Estimates, from a fitted model

# ML-estimated hardness [gigapascals]; ML-estimated Debye temperature [kelvin]
HfTiWC3: 26.4, 610
BaPt6: 3.61, 250
CoTe (F-43m): 3.22, 250
Hf0.8Ni2Sn2.2: 6.2, 300
Re3Co2Ge: 11.5, 340
Nb5.63Co7.37: 13.0, 390
BaIn4Se7: 2.21, 190
Sc2RhPd5C: 4.76, 280
Li1.99Cu0.01Zn0.88Fe0.12SnS4: 2.45, 310
SiAg5: 2.74, 230
Gd2HoNbO7: 8.3, 430
Zr0.41Ta0.59B2: 22.4, 730
Sc0.85Ti0.15Zn: 3.40, 370
EuPt2S4 (Pnma): 3.74, 230
Nb0.63Co0.37C: 21.5, 670
PrSi0.95Os2.05C: 8.7, 330